Estimated by a model fitted to DFT

Formula & Symmetry & Case & Method & Result \\
\hline
zinc-blende SiGe & F-43m & Al on Si's site next to interstitial Li, an ordered alloy & estimated HSE06 & binding energy (positive if they attract) (Fermi level at the conduction band's bottom) 0.4 eV \\
rutile SnO2 & - & titanium at a tin site beside a silicon atom occupying a tin site & ML-HSE06 & binding energy when E_F lies at the valence band's top 0.24 eV \\